Estimates for ideal, clean interfaces

ML-predicted r2SCAN+rVV10 gives a PbCl<sub>2</sub>(001)/KInTe<sub>2</sub>(100) stack an interfacial work of separation of 0.4 J/m2.
ML-predicted r2SCAN+rVV10 predicts that the interface between Os(0001) and CuAl2-structured Ni<sub>2</sub>B(101) (remark: this method has passed no lab check, and failed one on pairs that react) has an interfacial work of separation of 5.16 J/m2.
ML-predicted r2SCAN+rVV10 gives a ZrRh<sub>3</sub>(110)/Ra(100) stack an interfacial work of separation of 2.43 J/m2.
ML-predicted r2SCAN+rVV10 predicts that a tetragonal GeO<sub>2</sub>(100)/BaCeO<sub>3</sub>(010) stack has an interfacial work of separation of 1.14 J/m2.
ML-predicted r2SCAN+rVV10 predicts that P63/mmc Sm(0001) on R-3m Sb2Te2Se(0001) (remark: this method failed a lab check: work of separation) has an interfacial work of separation of 1.68 J/m2.
ML-predicted r2SCAN+rVV10 gives a Hf<sub>2</sub>Ge(112)/Pt(111) stack an interfacial work of separation of 5.07 J/m2.
ML-predicted r2SCAN+rVV10 predicts that a Co<sub>2</sub>MnSi(110)/Ac(100) stack has an interfacial work of separation of 2.57 J/m2.
ML-predicted r2SCAN+rVV10 predicts that a Ti<sub>2</sub>N(110)/CsBr(110) stack (remark: this method failed a lab check: work of separation) has an interfacial work of separation of 0.66 J/m2.